{"compound": "P-3m1 MgCl2(0001) on Fd-3m YNi2(110)", "method": "ML-r2SCAN+rVV10", "remark": "this method failed a lab check", "work of separation [J m-2]": 0.5}
{"compound": "CaSnF6(01-12)/Nb2Se9(010) heterostructure", "method": "ML-r2SCAN+rVV10 with HSE06 band edges", "valence band offset (film relative to the substrate) [eV]": -5.6}
{"compound": "monolayer MoSSe (S side down) on Rh(100)", "method": "ML-r2SCAN+rVV10", "energy per unit area to separate the interface into unrelaxed slabs [J m-2]": 1.9}
{"compound": "face-centered cubic Pd", "system": "isolated Bi impurity", "method": "ML-r2SCAN meta-GGA", "enthalpy of solution from the pure element [eV]": -1.0}
{"compound": "Mg3AgTe4(331) slab", "space_group": "P-43m", "method": "ML-r2SCAN meta-GGA", "work function Φ [eV]": 5.4}
{"compound": "Ga", "space_group": "I-43m", "system": "isolated Bi impurity", "method": "ML-r2SCAN meta-GGA", "enthalpy of solution from the pure element [eV]": 1.0}
{"compound": "AlY2As", "space_group": "Cmcm", "method": "ML-r2SCAN+rVV10", "ωp [eV]": 2.7}
{"compound": "Ag(001)/NaTaO3(010) stack", "method": "ML-r2SCAN+rVV10 with HSE06 band edges", "electron Schottky barrier [eV]": 0.6}
{"compound": "Sn3Ag4InSc8", "space_group": "Fm-3m", "method": "ML-r2SCAN meta-GGA", "room-temperature resistivity [μΩ-cm]": 69}
{"compound": "Au2Pd3CoMg2Ca7", "space_group": "Cmmm", "system": "Co–Ca antisite pair, charge: 0", "method": "ML-r2SCAN meta-GGA", "formation energy of a pair of neighbouring anti-site defects [eV]": 2.0}
{"compound": "V", "space_group": "Pm-3n", "system": "dilute Ti solute", "method": "ML-r2SCAN meta-GGA", "enthalpy of solution from the pure element [eV]": 0.4}
{"compound": "Cu3TaS4(110) with a CaF2(110) overlayer", "method": "ML-r2SCAN+rVV10", "remark": "this method failed a lab check", "work of separation [J m-2]": 0.6}
{"compound": "amorphous Sn67La20In13 oxide", "method": "ML-r2SCAN+rVV10", "remark": "a learned potential made the glass", "energy of formation ΔEf [eV/atom]": -2.1}
{"compound": "P-31c Ti3O(10-11) on I4/mmm CaO2(001)", "method": "ML-r2SCAN+rVV10", "remark": "this method failed a lab check", "work of separation [J m-2]": 7.0}
{"compound": "YZr2Cu", "space_group": "P4mm", "method": "ML-r2SCAN meta-GGA", "enthalpy of formation [eV/atom]": 0.0}
{"compound": "Si(111) covered by TiAl2, with P segregated at the interface", "method": "ML-r2SCAN meta-GGA", "interface energy per unit area [J m-2]": 0.8}